Estimates, from a fitted model

compound | ML-estimated bulk modulus [GPa]
Ge4As13 is 43.5
SiGeMo is 187
Zn0.7Fe0.3Se is 57
In0.539Ta2.98P0.02Te4 is 62
F7FeGaMn is 81
NaFe2ICl6 is 17.4
W0.03V0.97B5.7 is 215
HN3 is 9.3